compound  method  unrelaxed work of separation [J/m²]
Fe(100)/ML GaSe contact  ML-r2SCAN+rVV10  1.81